Surrogate-model predictions for materials that may not exist

ML-r²SCAN+rVV10 predicts that glassy germanium-antimony-sulfur (36 at.% Ge, 13 at.% Sb and 51 at.% S) (remark: a learned potential made the glass) has a density of 3.8 g/cm³.
ML-r²SCAN gives NdBi₂O₄I (P4/mmm) a static dielectric constant of 30.
ML-HSE predicts that Sc₂Al₄O₉ (P3̄c1) has an electronic permittivity of 3.5.
ML-r²SCAN+rVV10 with HSE06 band edges gives Te₂O₅(001) on top of InSe(0001) [P6₃/mmc] a valence offset (film less substrate) of -2.6 eV.
ML-r²SCAN+rVV10 predicts that glassy Si-Na-Ge-Al-O (cation ratio Si:Na:Ge:Al = 59:21:14:6) (remark: a learned potential made the glass) has a density of 2.6 g/cm³.
ML-r²SCAN predicts that Tc at infinite dilution in Re (P6₃/mmc) has a heat of solution from its element of -0.1 eV.
ML-r²SCAN gives Si at infinite dilution in Zn (Fm3̄m) a heat of solution from its element of 0.9 eV.
ML-HSE gives MoO(P₂O₇) (Pnma) an electronic permittivity of 3.1.
ML-r²SCAN+rVV10 predicts that the (10-3) surface of In9Ga3Sb4P8 (P-1) (from the bulk band edges) has an ionization energy of 4.9 eV.
ML-GGA-PBEsol predicts that LaCu₄GeP₂ (P4/nmm) has an estimated band gap of 0.0 eV.
ML-r²SCAN+U gives Fe₄Sb₃O₁₄ (P4₂/mcm) an estimated band gap of 0.0 eV.
ML-r²SCAN+rVV10 predicts that WSi₂(110)/1L GaSe has a unrelaxed work of separation of 0.6 J/m².
ML-r²SCAN+rVV10 with HSE06 band edges gives a film of Nb₃S₄(101̄0) on AlSb(110) (remark: this method failed a lab check) an electron barrier of 1.0 eV.
ML-r²SCAN+U predicts that the (110) face of Sr₂MnF₆ (P4₂/mnm) has an ionization energy of 5.5 eV.
ML-r²SCAN gives the (101) face of InNi (P4/mmm) an adsorption energy of OH by r2SCAN of -0.1 eV.
ML-r²SCAN predicts that the (011) face of Na₁₁ZrMo₆O₂₄ (P1) has a surface energy of 0.5 J/m².
an ML model of the study of a defect (r²SCAN+rVV10, against HSE06's band edges, with one trapped carrier's self-interaction removed) predicts that an Ir-for-Te substitution in ordered CdTe₀.₇₅Se₀.₂₅ (Pmm2) (remark: further charges may be stable) has a defect's formation energy in mid-gap, under the growth that favours it of 2.9 eV.
an ML model of a dielectric-dependent hybrid with spin–orbit coupling gives PbHf0.5Ge0.5O3/SrZrO3 on K0.5Na0.5TaO3(001) (remark: this method failed a lab check) an electron barrier from the first layer into the second of 1.6 eV.
ML-r²SCAN with HSE06 band edges predicts that an Y₃Ge₅/c-BN(001) stack (remark: this method failed a lab check) has an electron barrier of 3.5 eV.
ML-r²SCAN+rVV10 gives amorphous Si52Na19Ca16Y13 oxide (remark: a learned potential made the glass) a density of 3.0 g/cm³.
ML-r²SCAN+rVV10 predicts that the LaBr₂ bilayer (remark: this method failed a lab check) has a work of separation of 0.20 J/m².
ML-PBEsol with spin–orbit coupling gives Zr₆ScAsPtRh₁₀ (P4mm) a phonon-limited resistivity at 300 K of 29 μΩ cm.
ML-r²SCAN with HSE06 band edges predicts that a Li-for-Cd substitution in Cu₂CdGeSe₄ (I4̄2m) (remark: further charges may be stable) has a transition level above valence band (0/-1) of 0.0 eV.
ML-r²SCAN+U gives In₂SbO₄ (Fd3̄m) a shear modulus of 21 GPa.